Rough figures, taken from calculations and perturbed at random

Crystal & Symmetry & System & Functional & Remark & Binding energy for Mg_Ti(0) + v_O(+2) → Mg_Ti–v_O(+2) [eV] \\
\hline
rutile TiO2 & P42/mnm & Mg_Ti-V_O pair & approximate HSE06 & sensitive to the host's soft mode; the host may rearrange around Mg_Ti–v_O(+2) & 0.74 \\